Machine-learning estimates for known or invented materials.

With an ML model of a dielectric-dependent hybrid with spin–orbit coupling, we obtain for the junction between β-Al1.25In0.5Ga0.25O3 and β-Al1.25Ga0.75O3 (substrate: β-Al0.25Ga1.75O3(010)) (remark: this method failed a lab check) a conduction band discontinuity ΔEc (positive if higher in β-Al1.25Ga0.75O3) of 1.0 eV.
Calculations on the junction between BaHf0.25Ti0.75O3 and AgTaO3 (substrate: LaScO3(001)) with an ML model of a dielectric-dependent hybrid with spin–orbit coupling (remark: this method failed a lab check) yield a conduction band discontinuity ΔEc (positive if higher in AgTaO3) of 0.3 eV.